Formula; Symmetry; Case; Theory; Remark; Result
HgAg2GeTeS3; No. 8; -; ML-r2SCAN+D4; -; static relative permittivity 15.4
amorphous Sn66Ge24Mg10 oxide; -; -; ML-r2SCAN+rVV10; a learned potential made the glass; formation energy relative to the pure elements -1.81 eV/atom
Sn4Se3S5; No. 160; native Sn interstitial (Sn_i), at the chemical potential limit most favorable to the defect; ML-r2SCAN with HSE06 band edges; further charges may be stable; ΔHf (EF = E_VBM + Eg/2) -0.57 eV
PtPdZn3; No. 74; (100) surface plane; ML-r²SCAN; -; vacuum work function 4.42 eV
Sc9Ga4Si; P63/mmc; -; ML-r²SCAN; -; B0 77 GPa
BeCu2BS4; No. 121; -; ML-r²SCAN; -; B0 104 GPa
K7RbNa4Li4Br16; P21; -; ML-r2SCAN+rVV10; -; hole effective mass 5.1 m_0
Ti3HfAs2; No. 115; -; ML-r²SCAN; -; estimated energy band gap 0.00 eV
Ca3TeSe2; Immm; -; ML-r²SCAN; without LO-TO splitting; maximum zone-center phonon frequency (no LO-TO splitting) 213 cm⁻¹
RuRbSe2; No. 15; (010) surface plane; ML-r²SCAN; -; surface energy γ 0.15 J m-2
Bi(0001)–TiO2-terminated SrTiO3(001) (cubic perovskite type) interface; -; -; ML-r2SCAN+rVV10 with HSE06 band edges; -; barrier height ΦBn 0.77 eV
IrTe2/1L SnS contact; -; -; ML-r2SCAN+rVV10; -; unrelaxed work of adhesion 0.39 J m-2
Zn2BeTe3; No. 44; -; ML-r²SCAN; -; elastic shear modulus 29.6 GPa
V5MoGeGa; No. 25; -; ML-r²SCAN; -; B0 190 GPa
Lu3CuS6; No. 36; -; ML-r²SCAN; -; ΔHf -1.77 eV/atom
amorphous Ga0.69Ti0.21La0.1O1.605; -; -; ML-r2SCAN+rVV10; a learned potential made the glass; density ρ 5.05 g cm⁻³
kesterite SnBeCu2S4; -; -; ML-r²SCAN; -; conduction-band effective mass 0.250 m_0
amorphous Fe66Co11Nb17Zr6; -; -; ML-r²SCAN; a learned potential made the glass; formation energy relative to the pure elements 0.10 eV/atom
amorphous Zr82N18; -; -; ML-r²SCAN; a learned potential made the glass; formation energy relative to the pure elements -0.53 eV/atom
YScRe6Sn3O21; P-31m; -; ML-GW (G0W0@r2SCAN); -; estimated energy band gap 2.15 eV
Cu12MnBa3Se10; No. 2; (010) surface plane; ML-r2SCAN+rVV10; -; ionization energy 4.18 eV
PrZnGa3; I-4m2; -; ML-PBEsol with spin–orbit coupling; -; bulk resistivity at room temperature 26.0 uOhm cm
Sr3Hf2O7; Cmcm; -; ML-r²SCAN; -; static relative permittivity 30.9
BaPd4As6; C2/c; (100) surface; ML-r²SCAN; -; vacuum work function 4.15 eV
NiHfF6; Fm-3m; -; ML-r2SCAN+U; -; ΔHf -3.40 eV/atom
InN–Ga0.4375Al0.5625N heterointerface, pseudomorphic on ZnO(0001); -; -; ML-HSE06 with spin–orbit coupling; this method failed a lab check; CBO (second layer − the first layer) 1.72 eV
Zn2MgP2; No. 164; -; ML-G0W0 with spin-orbit coupling; -; estimated energy band gap 1.46 eV
TiAl(101)–AlPO4(10−12) (berlinite type) interface; -; -; ML-r2SCAN+rVV10; this method failed a lab check; work of separation W_sep 1.10 J m-2
Zr3Ta2Ge3; P63/mcm; -; ML-r²SCAN; -; plasma frequency 2.76 eV
TiNb2Tb; No. 51; -; ML-r2SCAN, quasi-harmonic to first order; -; mean linear thermal expansion coefficient at 300 K from r2SCAN 8.5 ppm/K
EuRb4I6; No. 167; (0001) surface plane; ML-r2SCAN+rVV10; -; surface energy γ 0.22 J m-2
UCdO4; No. 29; -; ML-r2SCAN+U; without LO-TO splitting; maximum zone-center phonon frequency (no LO-TO splitting) 771 cm⁻¹